LiC₃O₃N₃H₃Br (space group R3m)
functional: ML-r2SCAN+rVV10 and r2SCAN
highest longitudinal-optic (LO) polar mode frequency: 3449 cm^-1

Na3HfSn6F22 (space group C2/c)
functional: ML-r2SCAN and r2SCAN+rVV10
highest longitudinal-optic (LO) polar mode frequency: 585 cm^-1

Mn₅Bi₆TeO₁₇ (space group P1̄)
functional: ML-r2SCAN+U and HSE06
highest longitudinal-optic (LO) polar mode frequency: 680 cm^-1

HfCO₄ (space group P4̄m2)
functional: ML-DFT-r2SCAN
highest longitudinal-optic (LO) polar mode frequency: 1598 cm^-1